Surrogate-model predictions

* RuGa2(010) with a NbIr(101) overlayer: ML-r²SCAN+rVV10 (remark: this method failed a lab check: work of separation) W_sep 3.76 J/m²
* hexagonal CuAlO2(10-10) with a ScPd3(100) overlayer: ML-r²SCAN+rVV10 (remark: this method failed a lab check: work of separation) W_sep 1.75 J/m²